Estimated by a model fitted to DFT

Calculations on a calcium dopant on a silicon site next to a niobium dopant on a silicon site (Ca<sub>Si</sub>–Nb<sub>Si</sub>) in α-quartz silicon(IV) oxide in P3<sub>2</sub>21, trigonal with estimated HSE06 yield an E<sub>bind</sub> ((Ca<sub>Si</sub>-Nb<sub>Si</sub>)[-] formed from Ca<sub>Si</sub>[2-] + Nb<sub>Si</sub>[+], energy released on pairing) of 2.3 eV.